TiCrC2 (P63/mmc), (10-14) surface; ML-BEEF-vdW, on RPBE's structures; energy of adsorption E_ad of hydrogen at the BEEF-vdW level -0.53 eV
CuSbAsO6 (101) (P1); ML-DFT (r2SCAN); r2SCAN-calculated adsorption energy E_ads for COOH -0.78 eV
CrTc2 (110) (Im-3m); ML-RPBE; RPBE adsorption energy of O -1.26 eV
UZrN2 (R-3m), (10-14) surface; ML-RPBE; RPBE adsorption energy of N -0.81 eV
Nb3O2Cl5 (010) (Pnnm); an ML model of the study of adsorption in HSE06+D4 (starting from r2SCAN's structures); ΔE_ads(OH) at the HSE06-D4 level 1.26 eV
Fe4BeO2 (130) (Cmcm); ML-DFT (r2SCAN); energy of hydrogen adsorption with the regularized-restored SCAN (r²SCAN) functional -0.65 eV
Co2Ni (120) (Cmcm); ML-RPBE; RPBE adsorption energy of H -0.39 eV
Si5O4N4 (150) (Pmn2_1); an ML model of the study of adsorption in HSE06+D4 (starting from r2SCAN's structures); ΔE_ads(OH) at the HSE06-D4 level -0.16 eV
ScOsB3 (001) (Cmcm); ML-RPBE; RPBE-calculated adsorption energy E_ads for CO -2.17 eV
Nb3Co6Ge2 (Im-3m), (111) surface; an ML model of the study of adsorption in HSE06+D4 (starting from r2SCAN's structures); adsorption energy of oxygen from HSE06 with the D4 dispersion correction -2.05 eV
Co2NiGa4 (310) (I4/mmm); ML-RPBE; RPBE adsorption energy of S -1.19 eV
Zn2ScCr3S8 (R-3m), (0001) surface; ML-RPBE; RPBE adsorption energy of H 0.20 eV